Estimates for ideal, clean interfaces

- hexagonal LaZn$_{5}$(0001)/orthorhombic BaPd(010) junction: ML-r2SCAN+rVV10 separation work 1.59 J/m^2
- monoclinic HfTe$_{3}$(001)/rhombohedral Cs$_{2}$O(10$\bar{1}$4) junction: ML-r2SCAN+rVV10 (remark: this method failed a lab check: work of separation) separation work 0.55 J/m^2
- cubic InP(111)B/cubic GeTe(111) junction: ML-r2SCAN+rVV10 separation work 1.07 J/m^2
- cubic Ir(110)/cubic NaBr(110) junction: ML-r2SCAN+rVV10 (remark: this method failed a lab check: work of separation) separation work 0.86 J/m^2
- cubic PtAl(110)/rhombohedral CuInO$_{2}$(11$\bar{2}$0) junction: ML-r2SCAN+rVV10 (remark: this method failed a lab check: work of separation) separation work 2.43 J/m^2
- Zr(0001) in contact with KCl(110): ML-r2SCAN+rVV10 (remark: this method failed a lab check: a work of adhesion's change between two substrates) ideal work of separation (W$_{sep}$) 0.86 J/m^2
- C2/m CuNbO3(110) on Cmcm CaSO4(100): ML-r2SCAN+rVV10 separation work 0.88 J/m^2
- cubic YPt$_{3}$(100)/tetragonal BaCu$_{2}$O$_{2}$(001) junction: ML-r2SCAN+rVV10 (remark: this method failed a lab check: work of separation) separation work 2.35 J/m^2
- hexagonal Pt$_{2}$B(0001)/hexagonal Na$_{3}$Sb(10$\bar{1}$0) junction: ML-r2SCAN+rVV10 (remark: this method failed a lab check: work of separation) separation work 1.52 J/m^2
- Fm-3m Co(111) on Fm-3m PtSn2(110): ML-r2SCAN+rVV10 separation work 2.64 J/m^2
- trigonal Rb$_{2}$PtC$_{2}$(10$\bar{1}$0)/cubic Cu$_{3}$TaS$_{4}$(100) junction: ML-r2SCAN+rVV10 separation work 0.83 J/m^2
- orthorhombic YSi(010)/hexagonal MgTe(10$\bar{1}$0) junction: ML-r2SCAN+rVV10 (remark: this method failed a lab check: work of separation) separation work 1 J/m^2